Estimates, from a fitted model

# ML-estimated band-gap energy [eV]; ML-estimated static relative permittivity; ML-estimated Debye temperature [K]; ML-estimated melting temperature [kelvin]
BaAu2O3Se: 2.4 10.1 170 1119
SrHfS₁.₈₉Se₁.₁₁: 2.0 32.3 253 1722
Ca₂Sc₀.₉₆Fe₀.₀₄SbO₆: 3.1 18.5 588 2303
FeI1.92Cl0.08: 4.7 6.9 136 856
NaZnN: 1.4 13.2 461 1212
SiCS4: 3.9 4.51 201 581
Mg₂SiS₄ (Pnma): 4.3 8.8 418 1513
Cs₂SnBr₂O₂: 3.5 6.9 134 804
RbCe2CuSe4: 1.6 12.5 193 1491
Ni2N5Cl4O2: 2.6 4.29 210 513
Zr₃Ga₂N₉: 2.3 21.8 603 1765
Co₀.₉₄P₃Ru₀.₀₆: 0.40 22.2 639 1591
Ga0.87In0.13As0.76Sb0.24: 0.8 14.5 300 1185
CdSe₀.₈₄S₀.₁₆: 1.8 9.7 187 1486
Cs₂Na₀.₉₅Rb₀.₀₅ErCl₆: 7.1 7.4 190 1072
Li₂S₂O₇: 8.2 5.9 399 674